About these data: all values are estimated by a machine-learned model of the named method and are neither calculated nor measured. Some random noise has been added.

In ML-predicted r2SCAN, the dopant segregation energy (positive if the dopant prefers the semiconductor interior to every interface site) associated with an extra Ni atom between lattice sites at the plane of contact between ZrSi and Si(110) (remark: an idealized interface) is about -1.90 eV.
Here the interface segregation energy for Fe at an interstitial site at the interface between HfGe and SiGe(001) (remark: an idealized interface) is given by ML-predicted r2SCAN as -2.32 eV.
Using ML-predicted r2SCAN, we find that the best-site segregation energy (interface minus semiconductor interior) for the S interstitial where YGa meets Si(111) (remark: an idealized interface) is -5.34 eV.
Within ML-predicted r2SCAN, the bulk-to-interface segregation energy for an interface between Y and Si(111) containing a single Ni interstitial (remark: an idealized interface) comes to -1.02 eV.
At the ML-predicted r2SCAN level, the dopant segregation energy for Sb at a site normally held by Si at the interface of Si(001) with an overlayer of YSe (remark: an idealized interface) is about -0.8 eV.
We consider the Cl_i defect sitting between the K film and the Si(111) surface (remark: an idealized interface), for which the ML-predicted r2SCAN best-site segregation energy is -7.2 eV.
The ML-predicted r2SCAN value of the segregation energy (minimum dopant energy over interface sites minus its energy within the semiconductor) for one As atom in place of a host Ge atom at the junction of Ni2Ge (Co2Si type) and Ge(001) (remark: an idealized interface) is -1.0 eV.
Here the interfacial segregation energy (energy at the preferred interface site, taking the semiconductor interior as zero) for an interstitial Ag atom at the interface of Si(111) with an overlayer of Sn (white tin) (remark: an idealized interface) is given by ML-predicted r2SCAN as about -2.74 eV.
